Machine-learning estimates, not calculations

surrogate r²SCAN+rVV10 predicts that Pb(111) [Fm$\bar{3}$m] on MgV$_{2}$O$_{6}$(001) [C2/m] (remark: this method failed a lab check: work of separation) has a work of separation of 0.4 J/m².
surrogate r²SCAN+rVV10 predicts that Fd-3m YPt2(100) on I-42d CuInTe2(001) (remark: this method failed a lab check: work of separation) has a work of separation of 2.34 J/m².
surrogate r²SCAN+rVV10 predicts that TiIr$_{3}$(100) [Pm$\bar{3}$m] on TmMg(110) [Pm$\bar{3}$m] has a work of separation of 4.48 J/m².
surrogate r²SCAN+rVV10 predicts that ThRh$_{3}$(100) [Pm$\bar{3}$m] on Li$_{2}$S(111) [Fm$\bar{3}$m] (remark: this method failed a lab check: work of separation) has a work of separation of 1.27 J/m².